yttrium (Y) [Im$\bar{3}$m], single magnesium impurity atom by ML-r2SCAN => enthalpy of solution from the pure element -0.03 eV
molybdenum (Mo), single antimony impurity atom by ML-r2SCAN => enthalpy of solution from the pure element 0.73 eV